Predictions of a model fitted to DFT.

TlSc2ClO8 [Cmmm] was studied in ML-r2SCAN shifted to the HSE06 gap, where its estimated absorption onset relative to the band gap equals 0.860 eV.
BeZnSn2As4 [I-4] was studied in ML-r2SCAN, where its estimated change in band gap per unit volumetric strain equals -4.16 eV.
Within ML-r2SCAN+rVV10, Cd2AuHfSe5 [Cmc21] is found to have a root-mean-square Fermi velocity of 3.44 ×10⁵ m/s.
SnMo2 [Fd-3m] was studied in ML-r2SCAN, where its vibrational free energy F_vib at T = 600 K equals -150 meV/atom.
Ba3Mn2Ge10Mo3O27 [P-1] was studied in ML-r2SCAN+U shifted to the HSE06 gap, where its index of refraction n for 589 nm light equals 1.97.
AgGa6Sn [P-1] was studied in ML-r2SCAN, where its average interband contribution to Im(ε) in the 800–2500 nm range equals 68.2.
Within ML-r2SCAN, Sr2IrGa7 [R3m] is found to have a lowest volume plasmon energy E_p of 13.3 eV.
Sc2MgMn [Pmmm] was studied in ML-r2SCAN, where its ρλ along the worst axis equals 26.0 ×10⁻¹⁶ Ω m².
Within ML-r2SCAN, Tl2Ir2O7 [P2/m] is found to have a P(E_F) of -33 %.
Within ML-r2SCAN, Zr2Rh2Sn [P4/mbm] is found to have a reflectance at the dip of 49.7 %.
Within ML-r2SCAN+rVV10 with HSE06 band edges, Rb2PtS2 (011) [Immm]/MgTe (10-10) [P63mc] is found to have an electron barrier from MgTe into Rb2PtS2 of -0.08 eV.
Within ML-HSE06 + spin-orbit coupling, the Al0.8125Ga0.1875As/Hg0.25Zn0.75S0.5Se0.5 interface, (001) orientation, at the in-plane lattice constant of Si0.6875Ge0.3125 is found to have an estimated E_g(Hg0.25Zn0.75S0.5Se0.5) of 1.73 eV.
Co2Os18RuN3 [Pmm2] was studied in ML-r2SCAN, where its atomisation energy per atom equals 7.25 eV/atom.
Within ML-r2SCAN+rVV10 shifted to the HSE06 gap, KLiZrBr6 [Cm] is found to have an estimated absorption onset relative to the band gap of 0.066 eV.
MgSnN2 [I-42d] (at 300 K) was studied in ML-r2SCAN, where its lattice thermal conductivity equals 52 W/mK.
SrSi2Ga [R-3m] was studied in ML-r2SCAN, where its plasmonic FOM (−Re ε/Im ε) at 633 nm equals 0.03.